Predictions of a model fitted to DFT for real and hypothetical materials (not first-principles results):

Formula, Functional, Predicted energy gap of the first layer [eV]
ZnTe–Hg0.375Zn0.25Cd0.375S0.75Te0.25 heterointerface on a (110) AlSb substrate, ML-HSE06+SOC, 1.77
GaAsP (P content 6.25%)–Al0.1875Ga0.8125As0.625P0.375 heterointerface on a (001) AlAs0.75P0.25 substrate, ML-HSE06+SOC, 1.41
MgZnO (Mg content 18.75%)–MgZnO (Mg content 37.5%) heterointerface on a (0001) GaN substrate, ML-HSE06+SOC, 2.88
GaAs0.0625P0.9375/In0.25Al0.75P on AlAs0.375P0.625(001), ML-HSE06+SOC, 1.93